Surrogate-model predictions (not calculations).

According to ML-HSE06, the (20-1) face of HoMoO4Br (C2/m) (from the bulk band edges) (remark: 4f levels left out) has an IP of 8.00 eV.

At the ML-HSE06 level, the (110) surface of TlAsO4 (I41/a) (from the bulk band edges) shows an IP of 9.26 eV.

According to ML-r2SCAN, the (100) surface of SrPbO3 (I4/mcm) (from the bulk band edges) has an IP of 6.52 eV.

According to ML-r2SCAN, the (131) surface of Ca2BeP2 (Cmc21) (from the bulk band edges) has an IP of 3.72 eV.

According to ML-r2SCAN, the (001) face of B4As2O9 (P212121) (from the bulk band edges) has an IP of 7.16 eV.

According to ML-r2SCAN, the (11-1) face of PdTeO4 (C2/c) (from the bulk band edges) has an IP of 6.68 eV.

According to ML-r2SCAN, the (100) surface of Sr2GaSbO6 (I4/m) (from the bulk band edges) has an IP of 7.05 eV.

At the ML-r2SCAN level, the (112) face of lutetium bismuth oxide LuBiO4 (Ibca) (from the bulk band edges) shows an IP of 7.00 eV.

At the ML-HSE06 level, the (001) face of iron(III) fluoride (Cmcm) (from the bulk band edges) shows an IP of 11.85 eV.

According to ML-r2SCAN+rVV10, the (001) face of C12H14O16Sr3 (P-1) (from the bulk band edges) has an IP of 6.25 eV.

At the ML-HSE06 level, the (131) face of MgCd2Te2S (Cmc21) (from the bulk band edges) shows an IP of 6.15 eV.

According to ML-r2SCAN, the (210) face of AgNiAsS4 (Pna21) (from the bulk band edges) has an IP of 5.85 eV.